Predictions of a model fitted to DFT for known or invented materials:

| formula | space group | method | shear elastic modulus [GPa] |
|---|---|---|---|
| orthorhombic Au10 Ga2 Sr1 | Fmmm, #69 | ML-DFT (r2SCAN) | 18 |
| trigonal S4 Sn3 Te1 Zr8 | P3, #143 | ML-DFT (r2SCAN) | 51 |
| tetragonal C4 Si5 | P-4m2, #115 | ML-DFT (r2SCAN) | 168 |
| triclinic Ba16 Hf1 O48 V15 | P-1, #2 | ML-r2SCAN+U | 68 |
| tetragonal B2 Ir5 Sc2 Y1 | P4/mbm, #127 | ML-DFT (r2SCAN) | 111 |
| orthorhombic Bi3 Sm3 Y2 | Pmmm, #47 | ML-r2SCAN+rVV10 | 32 |
| orthorhombic As1 Mg1 Na1 | Pnma, #62 | ML-DFT (r2SCAN) | 29 |
| orthorhombic K1 Mn1 Na1 O2 | Cccm, #66 | ML-DFT (r2SCAN) | 25 |